SmY7O12 (C2/c) is associated with an ML-estimated mean atomic volume of 14.97 Å³.

ML-estimated Young's modulus [SrAl2N2] = 252 GPa